Surrogate-model predictions

Compound, Theory, Work of separation [J/m²]
hexagonal NbSe2(0001) covered by TaN(10-10) (P-62m), ML-estimated r²SCAN+rVV10, 2.2
orthorhombic TlI(111) covered by tetragonal CuInSe2(110), ML-estimated r²SCAN+rVV10, 0.3